Mg5IrPt4 (P4/mmm)
functional: ML-DFT-r2SCAN
interband ε2 (3 eV): 8.1

SrPdAl2 (Cmcm)
functional: ML-DFT-r2SCAN
interband ε2 (3 eV): 9.2

Hf3Zr7Ga3Sb3 (P-62m)
functional: ML-DFT-r2SCAN
interband ε2 (3 eV): 13.2

La5Sb4S (I4/m)
functional: ML-r²SCAN+rVV10
interband ε2 (3 eV): 9.8

Ga3Ag2Al2 (C2/m)
functional: ML-DFT-r2SCAN
interband ε2 (3 eV): 12.7

SrLaBr4 (C2/c)
functional: ML-r²SCAN+rVV10
interband ε2 (3 eV): 0.357

TaTi5Nb4SbAs (Pm)
functional: ML-DFT-r2SCAN
interband ε2 (3 eV): 18.2

TaAl4NiW2 (F-43m)
functional: ML-DFT-r2SCAN
interband ε2 (3 eV): 14.7

La6CTe5 (C2/m)
functional: ML-r²SCAN+rVV10
interband ε2 (3 eV): 4.86

Yb3Ni3Ge8 (Immm)
functional: ML-DFT-r2SCAN
interband ε2 (3 eV): 16.0

MgAg6Si2 (P4/mmm)
functional: ML-DFT-r2SCAN
interband ε2 (3 eV): 10.4

Ti4Mn3Fe (P4/mmm)
functional: ML-DFT-r2SCAN
interband ε2 (3 eV): 21.9